Values estimated by a neural network for known or invented materials (not calculations).

1. amorphous Nb63Ni37 oxide: ML-r2SCAN+rVV10 (remark: a learned potential made the glass) density 4.68 g/cm³
2. amorphous Se0.47Te0.43Si0.1: ML-r2SCAN+rVV10 (remark: a learned potential made the glass) density 4.75 g/cm³
3. amorphous zirconium oxynitride (ZrO0.211N1.193): ML-r2SCAN+rVV10 (remark: a learned potential made the glass) density 5.59 g/cm³
4. amorphous aluminum magnesium boron oxynitride (Al0.82Mg0.15B0.03O1.321N0.07): ML-r2SCAN+rVV10 (remark: a learned potential made the glass) density 3.06 g/cm³
5. amorphous Te0.6Ge0.29Si0.11: ML-r2SCAN+rVV10 (remark: a learned potential made the glass) density 5.06 g/cm³
6. amorphous Te0.52Ti0.34Se0.14: ML-r2SCAN+rVV10 (remark: a learned potential made the glass) density 5.13 g/cm³
7. amorphous Mo0.63Zr0.29Hf0.08: ML-DFT (r2SCAN) (remark: a learned potential made the glass) density 9.09 g/cm³
8. amorphous In0.51Sn0.32Ta0.17O1.83: ML-r2SCAN+rVV10 (remark: a learned potential made the glass) density 7.07 g/cm³
9. amorphous Se0.39S0.35Ge0.16Te0.1: ML-r2SCAN+rVV10 (remark: a learned potential made the glass) density 3.68 g/cm³
10. amorphous Hf0.53Al0.3Zr0.17O1.85: ML-r2SCAN+rVV10 (remark: a learned potential made the glass) density 7.29 g/cm³
11. amorphous Si0.55Mg0.26Al0.19O1.64: ML-r2SCAN+rVV10 (remark: a learned potential made the glass) density 2.63 g/cm³
12. amorphous Ti31Ta30Mg19Nb20 oxide: ML-r2SCAN+rVV10 (remark: a learned potential made the glass) density 5.43 g/cm³
13. amorphous Fe64Zr30Nb6: ML-DFT (r2SCAN) (remark: a learned potential made the glass) density 7.37 g/cm³
14. amorphous Sn0.47In0.3Al0.23O1.73: ML-r2SCAN+rVV10 (remark: a learned potential made the glass) density 6.09 g/cm³
15. amorphous Se0.82Ge0.12Al0.06: ML-r2SCAN+rVV10 (remark: a learned potential made the glass) density 4.14 g/cm³
16. amorphous W0.58Ni0.24Al0.18: ML-DFT (r2SCAN) (remark: a learned potential made the glass) density 14.43 g/cm³
17. amorphous Si0.73Al0.22B0.05O1.86: ML-r2SCAN+rVV10 (remark: a learned potential made the glass) density 2.29 g/cm³
18. amorphous La0.74Hf0.26O1.63: ML-r2SCAN+rVV10 (remark: a learned potential made the glass) density 7.00 g/cm³
19. amorphous Al53Zr25Ti22 oxide: ML-r2SCAN+rVV10 (remark: a learned potential made the glass) density 4.04 g/cm³
20. amorphous Fe0.56Nb0.25B0.19: ML-DFT (r2SCAN) (remark: a learned potential made the glass) density 7.72 g/cm³
21. amorphous K0.28Al0.29Mg0.26Si0.17O1.18: ML-r2SCAN+rVV10 (remark: a learned potential made the glass) density 2.55 g/cm³
22. amorphous Te0.64Ga0.23Sb0.13: ML-r2SCAN+rVV10 (remark: a learned potential made the glass) density 5.52 g/cm³
23. amorphous La29In12As14Ti45: ML-r2SCAN+rVV10 (remark: a learned potential made the glass) density 5.79 g/cm³
24. amorphous Zn0.42Sn0.38Ga0.2O1.48: ML-r2SCAN+rVV10 (remark: a learned potential made the glass) density 6.04 g/cm³